Compound & Space group & Functional & Result \\
\hline
SnMg2Li2Na2Se2 & No. 194 & ML-r2SCAN meta-GGA & formation energy -0.9 eV per atom \\
Rh2Pt3Y3La2 & No. 63 & ML-r2SCAN meta-GGA & resistivity at 300 K 50 μΩ cm \\
BeAgPS4 & No. 82 & ML-HSE06 hybrid DFT & estimated band gap 3.5 eV \\
Ba3Ga2O5F2 & I4/mmm & ML-r2SCAN meta-GGA & formation energy -2.9 eV per atom \\